La3Ti12In7N3O4 in No. 156; ML-r2SCAN; E_form: -1.40 eV per atom
V4GaPC2 in P-6m2; ML-r2SCAN; E_form: -0.69 eV per atom
AlCdPb2As4 in No. 121; ML-r²SCAN+rVV10; E_form: -0.06 eV per atom
Ta2Te3O14 in No. 14; ML-r2SCAN; E_form: -1.73 eV per atom
MnLu2N2 in No. 139; ML-r2SCAN; E_form: -1.51 eV per atom
SrAu2Bi2 in P21/m; ML-r2SCAN; E_form: -0.48 eV per atom
Ca8Y6O19 in Pmma; ML-r2SCAN; E_form: -3.28 eV per atom
MoPdP2 in No. 194; ML-r2SCAN; E_form: -0.54 eV per atom